# Predictions of a model fitted to DFT

With ML-r2SCANh, we obtain for CaGeHfO₁₁Te₃ in P1̄ an electronic permittivity of 4.0.
Calculations on a Sc₃RuC₄/Si(100) Schottky contact, with segregated Zr with ML-r2SCAN with HSE06 band edges (remark: this method failed a lab check) yield an electron barrier of 0.2 eV.
With ML-r2SCAN+rVV10 with HSE06 band edges, we obtain for a fluorine-for-sulfur substitution in In₂S₆Zn₃ in R3 (in the growth environment that most promotes this defect) (remark: further charges may be stable) a formation energy with Fermi level in mid gap of 0.7 eV.
Calculations on Ac₂GaInO₆ in Imm2 with ML-HSE06 yield an electronic permittivity of 4.1.
Calculations on the interface of β-AlIn₀.₂₅Ga₀.₇₅O₃ with β-AlGaO₃ on a (001) β-AlGaO₃ substrate with an ML model of a dielectric-dependent hybrid with spin–orbit coupling (remark: this method failed a lab check) yield a hole barrier from the first layer into the second of 0.0 eV.
Calculations on the (01-1) surface of Ba4SrWBr4N4 in P-1 (from the bulk band edges) with ML-HSE06 yield an ionization potential of 4.3 eV.
With ML-r2SCAN+rVV10 with HSE06 band edges, we obtain for I4/mcm Hf2Si(101) on Ibam Ba2ZnAs2(010) (remark: this method failed a lab check) an electron barrier of 0.1 eV.
Calculations on an Y/AlGaAs₂(110) Schottky contact with ML-r2SCAN yield an interface energy of -3.0 J/m².
With ML-r2SCAN+rVV10, we obtain for Cl₅K₂SeTa in I4mm a hole mass of 1.5 m_e.
With ML-r2SCAN, we obtain for CsLiO₄W in P3̄m1 a static dielectric constant of 5.7.
With ML-r2SCAN+U, we obtain for YCoB5O10 in P21/c a hole mass of 23 m_e.
With ML-r2SCAN, we obtain for Li2TiS3 in Fddd a shear modulus of 40 GPa.